ML estimates (not calculations)

When Gd2Pu2O7 in Fd-3m is calculated with ML-r²SCAN+rVV10, the energy change from FM to the most stable non-FM ordering is 3 meV per magnetic atom.

We ran ML-r²SCAN on Ti3Co2Ge in P4/mmm, #123 and found that its ρλ along the worst axis is 32 ×10⁻¹⁶ Ω m².

We ran ML-r²SCAN on NiAgSnTe in Pmmm, #47 and found that its magnitude of the spin polarisation P at the Fermi energy is 2 %.

When NaTmS2 in R-3m, #166 is calculated with ML-r²SCAN+rVV10 and r²SCAN, the electron polaron mass is 0.7 m_e.